Surrogate-model predictions

PrPt2(110) (Fd-3m) on top of CaTiO3(001) (Pnma) by ML-estimated r2SCAN+rVV10 (remark: this method failed a lab check: work of separation) → interfacial work of separation 1.81 J/m²
NbB(001) (Cmcm) on top of ZrB2(0001) (P6/mmm) by ML-estimated r2SCAN+rVV10 → interfacial work of separation 5.2 J/m²
ThNi2(0001) (P6/mmm) on top of PdSi(011) (Pnma) by ML-estimated r2SCAN+rVV10 → interfacial work of separation 3.67 J/m²
Ag2ZnSiS4(010) (Pc) on top of Cu2MgSiS4(010) (Pmn21) by ML-estimated r2SCAN+rVV10 → interfacial work of separation 0.77 J/m²
P4/mmm CoPt(100) on P63/mmc Cd(10-10) by ML-estimated r2SCAN+rVV10 → interfacial work of separation 2.81 J/m²
NiSi(111) (Pnma) on top of Sr(0001) (P63/mmc) by ML-estimated r2SCAN+rVV10 → interfacial work of separation 2.25 J/m²
SrSn(001) (Cmcm) on top of SrCaSi(001) (Pnma) by ML-estimated r2SCAN+rVV10 (remark: this method failed a lab check: work of separation) → interfacial work of separation 0.92 J/m²
BN(0001) (P63/mmc) on top of TiS3(001) (P21/m) by ML-estimated r2SCAN+rVV10 → interfacial work of separation 0.3 J/m²
Ta2N(10-10) (P-31m) on top of LaTe(100) (Fm-3m) by ML-estimated r2SCAN+rVV10 → interfacial work of separation 1.92 J/m²
Ga(010) on Li3PO4(010) (lithiophosphate structure) by ML-estimated r2SCAN+rVV10 (remark: this method failed a lab check: a work of adhesion's change between two substrates) → interfacial work of separation 0.37 J/m²
Fm-3m VN(100) on Cmc21 SrBi2Ta2O9(100) by ML-estimated r2SCAN+rVV10 (remark: this method failed a lab check: work of separation) → interfacial work of separation 1.28 J/m²
R-3m PtCoO2(0001) on R-3 ZnSnF6(01-12) by ML-estimated r2SCAN+rVV10 (remark: this method failed a lab check: work of separation) → interfacial work of separation 1.65 J/m²